Estimates from a network trained on simulations for materials that may not exist (not simulated directly):

In0.5625Ga0.4375As/In0.5Al0.25Ga0.25As on GaAs(001); ML-HSE06 + spin-orbit coupling (remark: this method failed a lab check); conduction band offset (second layer relative to the first layer): 0.27 eV
amorphous 34.1Al2O3·30.4SnO2·24.6ZnO·10.9Ga2O3; ML-r2SCAN+rVV10 (remark: a learned potential made the glass); per-atom formation energy: -2.43 eV atom⁻¹
HfTiO₄ (P2/c, monoclinic), point defect F_O; ML-r2SCAN with HSE06 band edges (remark: further charges may be stable); (+/0) defect level above the top of the valence band: 3.90 eV
Sc₂BaZn₄S₁₂ (R3̄, rhombohedral); ML-hybrid DFT (HSE06); estimated Eg: 2.65 eV
WMn2Ni9 (P4/mmm); ML-r2SCAN, quasi-harmonic to first order; r²SCAN orientation-averaged coefficient of linear thermal expansion at 300 K: 10.1 ×10⁻⁶ K⁻¹
Ga₂₄SnSi₅O₄₈ (P2/m, monoclinic); ML-r2SCANh; estimated Eg: 4.20 eV
PrTiIn₃Ag₂ (P3m1, trigonal); ML-DFT (r2SCAN); shear modulus G: 35.1 GPa
a-Nb₀.₆Ta₀.₄O₂.₅ on top of InAs; ML-r2SCAN with hybrid band edges (remark: a learned potential made the glass; this method failed a lab check); conduction band offset (insulator relative to the semiconductor): 2.13 eV
RuAl (110) bonded to HfGeO₄ (112); ML-r2SCAN+rVV10 with HSE06 band edges; electron injection barrier: 2.63 eV
CsCu₂ScB₂S₆ (P6₃/m, hexagonal); ML-hybrid DFT (HSE06); static dielectric constant: 7.5
Sc12Ir5Al (Immm); ML-DFT (r2SCAN); shear modulus G: 38.7 GPa
Zr₂Zn₆Pd₃ (I4̄m2, tetragonal), Pd and Zn on each other's sites, charge: 0; ML-DFT (r2SCAN); formation energy of a pair of neighbouring anti-site defects: 0.26 eV